Approximate values from a learned model for possibly hypothetical materials (not calculations).

| compound | symmetry | system | functional | remark | result |
|---|---|---|---|---|---|
| β-NaFeO2-type LiGaO2(010) with a K(110) overlayer | - | - | ML-r2SCAN+rVV10 with HSE06 band edges | - | electron barrier 0.64 eV |
| Bi8O13 | P1 | - | ML-DFT-r2SCAN | - | electronic permittivity by r2SCAN 5.83 |
| ordered Y3SbTe1.5Se0.5 | C2/m | - | ML-r2SCAN+rVV10 | - | formation energy -1.63 eV per atom |
| Ir4Mg8La | I4/mmm | - | ML-DFT-r2SCAN | - | bulk modulus 93 GPa |
| AgRuP2O8 | C2/m | - | ML-DFT-r2SCAN | without LO-TO splitting | highest zone-center phonon 1139 cm⁻¹ |
| (10-10)-oriented NpTl2Br6 surface | P-31m | - | ML-r2SCAN+rVV10 | - | surface energy 0.16 J/m² |
| HfO2–TeO2 glass (84 mol% HfO2, 16 mol% TeO2) | - | - | ML-DFT-r2SCAN | a learned potential made the glass | static dielectric constant 18.5 |
| (201)-oriented GaBiO3 surface | Pnma | from the bulk band edges | ML-r2SCAN+U | - | ionization energy 6.06 eV |
| hexagonal Nd(0001) covered by cubic V3Sb(100) | - | - | ML-r2SCAN+rVV10 | this method failed a lab check | work of separation 2.75 J/m² |
| CrSeCl(001) (Pmmn) covered by tetragonal CoSn2(110) | - | - | ML-r2SCAN+rVV10 | this method failed a lab check | work of separation 0.40 J/m² |
| cadmium bromide | P4 | - | ML-r2SCAN+rVV10 | without LO-TO splitting | highest zone-center phonon 178 cm⁻¹ |
| AGSe | I-42d | - | ML-r2SCAN+rVV10, without spin-orbit coupling, averaged at 300 K, over all directions | - | mean hole mass 0.62 mₑ |